According to ML-DFT (r2SCAN), tetragonal Te2(AsO4)F in I-42d, No. 122 has a predicted least direct gap of 3.22 eV. According to ML-hybrid DFT (HSE06), SrFe2(MoO3)4 in P2/m has a predicted least direct gap of 1.17 eV. At the ML-GW (G0W0 from r2SCAN) level, monoclinic EuTa2N2O3 in C2, No. 5 shows a predicted least direct gap of 0.73 eV. According to ML-DFT (r2SCAN), triclinic Rb2Na2SiO4 in P-1, No. 2 has a predicted least direct gap of 3.82 eV. According to ML-r2SCAN+rVV10, Au2SeBr2 in P-1 has a predicted least direct gap of 0.49 eV. According to ML-r2SCAN+rVV10, triclinic K3Ac3ZrS8 in P1, No. 1 has a predicted least direct gap of 2.65 eV. At the ML-DFT (r2SCAN) level, monoclinic NaRaPO4 in P2_1/m, No. 11 shows a predicted least direct gap of 5.29 eV. According to ML-hybrid DFT (HSE06), monoclinic RbCsBe2Cl6 in C2/c, No. 15 has a predicted least direct gap of 7.06 eV. At the ML-hybrid DFT (HSE06) level, GdC6N9 in P42/mbc shows a predicted least direct gap of 5.06 eV. At the ML-DFT (r2SCAN) level, TaNO5 in C2/c shows a predicted least direct gap of 2.69 eV. According to ML-r2SCAN+U, monoclinic LiS2(PO4)3 in C2, No. 5 has a predicted least direct gap of 6.03 eV. According to ML-r2SCAN+U+rVV10, tetragonal Rb4CrI6 in P4/mnc, No. 128 has a predicted least direct gap of 1.27 eV. According to ML-HSEsol, tetragonal Li2HgSiSe4 in I-42m, No. 121 has a predicted least direct gap of 2.28 eV. According to ML-hybrid DFT (HSE06), triclinic C9H14CdFrN3O10 in P-1, No. 2 has a predicted least direct gap of 5.93 eV. At the ML-DFT (r2SCAN) level, triclinic CdTiN2 in P-1, No. 2 shows a predicted least direct gap of 1.85 eV. At the ML-hybrid DFT (HSE06) level, rhombohedral CsYS2 in R-3m, No. 166 shows a predicted least direct gap of 3.66 eV. According to ML-hybrid DFT (HSE06), Sc2Zn2Te3P2O6 in C2/m has a predicted least direct gap of 1.34 eV. According to ML-hybrid DFT (HSE06), NaBaZr2F11 in Ima2 has a predicted least direct gap of 8.72 eV. According to ML-hybrid DFT (HSE06), monoclinic Te7H13Pb3O5 in P2_1, No. 4 has a predicted least direct gap of 1.32 eV. At the ML-r2SCAN+U level, hexagonal RaBaMn2O6 in P6_3/mmc, No. 194 shows a predicted least direct gap of 2.58 eV. According to ML-DFT (r2SCAN), BaLu2SiSe6 in P4212 has a predicted least direct gap of 2.24 eV. According to ML-hybrid DFT (HSE06), Mn7Sn(PTe4)12 in P1 has a predicted least direct gap of 0.53 eV. At the ML-hybrid DFT (HSE06) level, Hf12O23(O2) in C2/m shows a predicted least direct gap of 5.04 eV. At the ML-hybrid DFT (HSE06) level, trigonal Pt4K2O9 in P-3c1, No. 165 shows a predicted least direct gap of 2.80 eV. At the ML-hybrid DFT (HSE06) level, tetragonal SrCe2SbN5 in I4/mcm, No. 140 shows a predicted least direct gap of 2.02 eV. According to ML-hybrid DFT (HSE06), orthorhombic Ba4Er2Sb2PdO14 in Ccce, No. 68 (remark: 4f levels left out) has a predicted least direct gap of 3.59 eV. At the ML-hybrid DFT (HSE06) level, monoclinic TeTiO4 in P2_1/c, No. 14 shows a predicted least direct gap of 3.47 eV. According to ML-hybrid DFT (HSE06), triclinic BaPrTa4TiInO16 in P-1, No. 2 (remark: 4f levels left out) has a predicted least direct gap of 4.68 eV. At the ML-r2SCAN+rVV10 level, orthorhombic HfZrSi4N8 in Amm2, No. 38 shows a predicted least direct gap of 2.44 eV. At the ML-DFT (r2SCAN) level, orthorhombic Eu(NH3)(BH4)2 in Pnma, No. 62 shows a predicted least direct gap of 1.28 eV. At the ML-hybrid DFT (HSE06) level, PbReO3F3 in R3 shows a predicted least direct gap of 4.82 eV. At the ML-DFT (r2SCAN) level, triclinic KGaHg3PbF12 in P1, No. 1 shows a predicted least direct gap of 3.00 eV.